Estimated by a model fitted to DFT

| Compound | Space group | System | Functional | Remark | Result |
|---|---|---|---|---|---|
| ZnS | F-43m | vanadium migration by the interstitial mechanism, zinc-blende, charge 0 | ML-estimated r2SCAN | - | migration barrier 1.06 eV |
| β-Ga₂O₃ | - | As-on-Ga substitution neighboring a vacancy on the Ga sublattice | ML-estimated HSE06 | shallow levels aren't counted | double donor level (2+/1+) below E_c 3.46 eV |